Machine-learning estimates for real and hypothetical materials (not simulated directly)

1. Ag3SbF8 [C222, #21]: ML-r2SCAN conduction-band effective mass 0.7 m_0